Estimates, from a fitted model

compound | ML-estimated bulk modulus [GPa]
Al4Cd5B6Se20 49
FeH12Ru2S6Cl6O12 19
K0.7Rb0.3NiF3 75
GeC 200
GeS4Sr2 39
Hf0.57Cr0.43 120
IO 15
InTa2C 210
Pr0.24La0.76 28
Ca4Sb2O9 130
Mo3Sb3.1Te3.9 73
DyGa2Pd2 110
Ca2Te3WO12 66
As3Cu2S4Se2Y6 69
Y2Mg3Si3O12 140
PrCo4P12 150